At the ML-r2SCAN with hybrid band edges level, a film of a-Hf$_{0.5}$Si$_{0.5}$O$_{1.45}$N$_{0.36}$ on Si (remark: a learned potential made the glass; this method failed a lab check) shows a conduction band lineup (insulator measured from the semiconductor) of 1.64 eV.

According to ML-r2SCAN+rVV10, the Sb(0001)–ML PbI$_{2}$ interface has an unrelaxed work of separation W$_{sep}$ of 0.19 J m-2.

According to ML-HSE06+SOC, In0.4375Al0.375Ga0.1875P/In0.375Ga0.625P on GaAs(001) (remark: this method failed a lab check) has a conduction band lineup (second layer measured from the first layer) of 0.04 eV.

According to ML-r²SCAN, Pa and Sr on each other's sites in Sr7Pa6O21 (R-3) (charge: 0) has an E$_{f}$ (close antisite pair) of 0.88 eV.

According to ML-r2SCAN+rVV10, the Td-MoTe$_{2}$–ML BiOBr interface has an unrelaxed work of separation W$_{sep}$ of 0.21 J m-2.

According to ML-HSE, Rb$_{2}$ScPt$_{3}$O$_{12}$ (R$\bar{3}$m) has a predicted band-gap energy of 0.00 eV.

At the ML-r2SCAN+rVV10 with HSE06 band edges level, R32 Ni3Se2(10-11) on P4/nmm TmOI(001) (remark: this method failed a lab check; 4f levels left out) shows a barrier height Φ$_{Bn}$ of 1.89 eV.

At the ML-DD-RSH-CAM level, O vacancy in Sr2AsNbO6 (P21/c) (remark: further charges may be stable) shows a (1−/0) thermodynamic transition level above the valence band edge of 3.32 eV.

According to ML-r2SCAN+rVV10 with HSE06 band edges, cubic CsH(111) on top of cubic TiPtGe(100) has a valence band lineup (film measured from the substrate) of -1.05 eV.

According to ML-r²SCAN, $\mathrm{v_{Ta}}^{×}$ in Cu$_{3}$TaSe$_{3}$Te (R3m) (in the tantalum-rich limit) has a formation enthalpy of 4.89 eV.

According to ML-r²SCAN, BaAuPbF$_{7}$ (P2$_{1}$/m) has a predicted band-gap energy of 2.41 eV.

At the ML-r²SCAN level, the (011) surface of AgMn3Sn2S8 (P2) shows a WF of 5.42 eV.

At the ML-r2SCAN+rVV10 level, a (131) slab of RbNaGa$_{2}$Te$_{3}$ (P2/m) shows an ionization potential of 4.42 eV.

At the ML-r²SCAN level, the (10-12) surface of Hf9Re4Co (P63/mmc) shows a WF of 3.60 eV.

At the ML-r²SCAN level, a-SiTaAlO$_{x}$N$_{y}$ (Si:Ta:Al = 74:16:10, O:N = 86:14) (remark: a learned potential made the glass) shows a formation energy of -2.60 eV atom⁻¹.

At the ML-r2SCAN+rVV10 level, Cu(111) on top of PdCoO$_{2}$(01$\bar{1}$2) (delafossite type) (remark: this method failed a lab check) shows an ideal work of separation (W$_{sep}$) of 2.11 J m-2.

At the ML-r²SCAN level, Mo2C on Ga2AsSb(110) shows an interfacial energy per unit area (γ$_{int}$) of 1.51 J m-2.

According to ML-r2SCAN, quasi-harmonic to first order, Ti$_{5}$ZnSb$_{2}$ (I4/mcm) has a direction-averaged linear expansion coefficient α$_{L}$(300 K) computed with the r2SCAN functional of 9.9 ppm/K.

According to ML-r²SCAN, a (101) slab of LaMnSe (P4/nmm) has a WF of 2.94 eV.

According to ML-r²SCAN, $\mathrm{v_{Zn}}^{×}$ in CsLiZnS$_{2}$ (I$\bar{4}$m2) (in the zinc-rich limit) has a formation enthalpy of 3.78 eV.

At the ML-r²SCAN level, PdCoO2 on InAs(001) shows an interfacial energy per unit area (γ$_{int}$) of -1.60 J m-2.

At the ML-r²SCAN level, Ti$_{5}$Nb$_{5}$Si$_{6}$ (Amm2) shows a formation energy per atom of -0.76 eV atom⁻¹.

At the ML-HSE level, K$_{4}$SnF$_{3}$ (I$\bar{4}$3m) shows a formation energy per atom of -2.04 eV atom⁻¹.

According to ML-r2SCAN+rVV10, C$_{9}$H$_{12}$F$_{9}$OP (R3c) has an average electron effective mass of 3.4 m_e.

According to ML-r2SCAN+rVV10, amorphous Ba42Al41Cr17 oxide (remark: a learned potential made the glass) has a density (d) of 4.44 g cm⁻³.

At the ML-r2SCAN with hybrid band edges level, a film of a-Hf$_{0.7}$Ge$_{0.3}$O$_{2}$ on ML MoS$_{2}$ (remark: a learned potential made the glass; this method failed a lab check) shows a conduction band lineup (insulator measured from the semiconductor) of 1.88 eV.

At the ML-HSE level, $\mathrm{N_{Se}}$ in CaYCuTeSe$_{2}$ (Cmcm) (remark: further charges may be stable) shows a (1−/0) thermodynamic transition level above the valence band edge of 0.02 eV.

At the ML-r²SCAN level, Ca$_{2}$Pt$_{6}$ZnP (R$\bar{3}$m) shows an unscreened plasma frequency of 3.24 eV.

At the ML-r²SCAN level, CdHfSiO$_{5}$ (C2/c) (remark: without LO-TO splitting) shows a highest-frequency Γ mode without LO–TO splitting of 984 cm^-1.

According to ML-r2SCAN+rVV10 with HSE06 band edges, P2/c YTaO4(001) on P42/mnm SnO2(100), fit 2 has a valence band lineup (film measured from the substrate) of 0.06 eV.

At the ML-HSE06+SOC level, AlAs/Al0.4375Ga0.5625As on In0.125Ga0.875As(001) (remark: this method failed a lab check) shows a conduction band lineup (second layer measured from the first layer) of 0.22 eV.

According to ML-r2SCAN with HSE06 band edges, $\mathrm{Co_{i}}$ in Mg$_{3}$MoN$_{4}$ (Pmn2$_{1}$) (in the growth limit that most favours this defect) (remark: further charges may be stable) has a ΔH$_{f}$ (E$_{F}$ = E$_{VBM}$ + E$_{g}$/2) of 3.37 eV.